Machine-learning estimates, not calculations

crystal	functional	remark	work of separation [J/m2]
Pnma SrNbO3(101) on P-3m1 Ag2F(10-10)	ML-predicted r2SCAN+rVV10	-	2.2
C2/c Ba2ZnO3(001) on F-43m CuCl(110)	ML-predicted r2SCAN+rVV10	-	1
Fm-3m Pb(110) on I-42m Cu2ZnGeSe4(101)	ML-predicted r2SCAN+rVV10	this method failed a lab check: work of separation	1
rutile-structured RuO2 (100) covered by Zn (0001)	ML-predicted r2SCAN+rVV10	this method has passed no lab check, and failed one on pairs that react	1.6